SrPdPt2Ag2 intermetallic [P-3m1]
functional: ML-DFT (r2SCAN)
G-modulus: 42 GPa

MgHg2Zn2Te5 (magnesium mercury zinc telluride) [Cm]
functional: ML-DFT (r2SCAN)
formation energy from the elements: -0.5 eV atom⁻¹

In0.1875Al0.0625Ga0.75As/Si0.5Ge0.5 on GaAs(001)
functional: ML-HSE06+SOC
remark: this method failed a lab check
CBO (Si0.5Ge0.5 relative to In0.1875Al0.0625Ga0.75As): -0.1 eV

MgHg3Te4 [P-43m], Nd on Hg's site
functional: ML-hybrid DFT (HSE06)
remark: further charges may be stable; 4f levels left out
(+/0) charge transition level above the VBM: 0.8 eV

KCl(001) with an Al3Sc(111) overlayer
functional: ML-r²SCAN+rVV10 with HSE06 band edges
ΦBn: 2.6 eV

Zr2Ge6Pt3W [Cmcm]
functional: ML-DFT (r2SCAN)
formation energy from the elements: -0.5 eV atom⁻¹

Fe2K2TeSO2 [P4/nmm]
functional: ML-DFT (r2SCAN)
predicted band gap: 0.5 eV

HgCd5O6 (mercury cadmium oxide) [C2/m], T/K = 300
functional: ML-DFT (r2SCAN)
lattice thermal conductivity without isotope scattering: 4 W/mK

amorphous Te51Zr49 oxide
functional: ML-r²SCAN+rVV10
remark: a learned potential made the glass
modulus of elasticity: 66 GPa

Y2Mo2O7 (yttrium molybdenum oxide) [I41/a]
functional: ML-r²SCAN+U
hole effective mass mh*: 2.0 m_0

amorphous Ga9Ge9Te82
functional: ML-r²SCAN+rVV10
remark: a learned potential made the glass
energy of formation from the elements: 0.0 eV atom⁻¹

Ba0.5Sr0.5TiO3/La0.5Y0.5InO3 heterojunction (substrate: SrSnO3(001))
functional: an ML model of a dielectric-dependent hybrid+SOC
remark: this method failed a lab check
CBO (La0.5Y0.5InO3 relative to Ba0.5Sr0.5TiO3): 1.4 eV

LiPd2Sn [Fm-3m], (110) surface
functional: ML-RPBE
ΔE_H (RPBE): -0.3 eV

VAlO4 (vanadium aluminum oxide) [P21/m]
functional: ML-DFT-PBEsol
formation energy from the elements: -2.7 eV atom⁻¹

HfBi4Pt4Pb3 [P-31m]
functional: ML-r²SCAN, quasi-harmonic to first order
mean linear thermal expansion coefficient at 300 K from r2SCAN: 12 ×10⁻⁶ K⁻¹

NiV5S8 [F-43m], Ni and S on each other's sites, charge: 0
functional: ML-r²SCAN+rVV10
defect formation energy E_form of a closely spaced antisite pair: 3.7 eV